Machine-learning estimates, not calculations

P6/mmm HfB2(10-11) on P-3m1 TiTe2(0001) by ML-estimated r2SCAN+rVV10 => work of separation 0.88 J/m²
ZnAl2S4(100) covered by YB4(001) by ML-estimated r2SCAN+rVV10 (remark: this method failed a lab check: work of separation) => work of separation 2.16 J/m²
SnSb2Te4(0001) covered by SrO(100) by ML-estimated r2SCAN+rVV10 => work of separation 0.4 J/m²
InAs(100) covered by SnF3(100) by ML-estimated r2SCAN+rVV10 => work of separation 0.61 J/m²
KCl(100) covered by Mo2N(101) by ML-estimated r2SCAN+rVV10 (remark: this method failed a lab check: work of separation) => work of separation 0.79 J/m²
P42/ncm AuBr(001) on Fm-3m LaP(100) by ML-estimated r2SCAN+rVV10 => work of separation 0.47 J/m²
CoAl(100) covered by Zr3Si(100) by ML-estimated r2SCAN+rVV10 => work of separation 5.25 J/m²
Ar(111) covered by IrSi(101) by ML-estimated r2SCAN+rVV10 (remark: this method failed a lab check: work of separation) => work of separation 0.21 J/m²
MoSi2(001) covered by ZrGe2(010) by ML-estimated r2SCAN+rVV10 => work of separation 2.87 J/m²
cubic ZnS(100) covered by ScRh3(100) by ML-estimated r2SCAN+rVV10 (remark: this method failed a lab check: work of separation) => work of separation 2.76 J/m²
Pnma Cr3C2(101) on I-42d ZnGeP2(101) by ML-estimated r2SCAN+rVV10 (remark: this method failed a lab check: work of separation) => work of separation 2.53 J/m²
ThGe(100) covered by Bi3Se4(0001) by ML-estimated r2SCAN+rVV10 => work of separation 1.12 J/m²
hexagonal NbN(10-10) covered by Bi(0001) by ML-estimated r2SCAN+rVV10 => work of separation 0.55 J/m²
interface between Os(0001) and YTaO4(−111) by ML-estimated r2SCAN+rVV10 (remark: this method failed a lab check: a work of adhesion's change between two substrates) => work of separation 1.4 J/m²
Pm-3n Nb3Pt(110) on I4/mmm In(110) by ML-estimated r2SCAN+rVV10 => work of separation 3 J/m²
Nb3Se4(10-10) covered by Be(0001) by ML-estimated r2SCAN+rVV10 => work of separation 1.51 J/m²